Values estimated by a neural network (not calculations).

We ran ML-r2SCAN meta-GGA on Te in Pd at 700 K and found that its ΔG_seg (bulk → GB) is -0.51 eV. We ran ML-r2SCAN meta-GGA on technetium in copper at 450 K and found that its ΔG_seg (bulk → GB) is -0.30 eV. We ran ML-r2SCAN meta-GGA on tellurium in copper at 550 K and found that its ΔG_seg (bulk → GB) is -0.95 eV. We ran ML-r2SCAN meta-GGA on tantalum in nickel at 650 K and found that its ΔG_seg (bulk → GB) is -0.51 eV. We ran ML-r2SCAN meta-GGA on Rh in Pt at 850 K and found that its ΔG_seg (bulk → GB) is 0.06 eV. We ran ML-r2SCAN meta-GGA on beryllium in copper at 650 K and found that its ΔG_seg (bulk → GB) is -0.40 eV. When molybdenum in rhodium at 850 K is calculated with ML-r2SCAN meta-GGA, the ΔG_seg (bulk → GB) is -0.16 eV. We ran ML-r2SCAN meta-GGA on Y in Al at 700 K and found that its ΔG_seg (bulk → GB) is -0.92 eV.